Properties predicted by machine learning for possibly hypothetical materials (not calculations):

## PtSAt2 in P-1
ML-hybrid DFT (HSE06) results
estimated electronic band gap: 0.78 eV

## HfCe2Ca3Sb6 in C2/m
ML-hybrid DFT (HSE06) results
estimated electronic band gap: 0.11 eV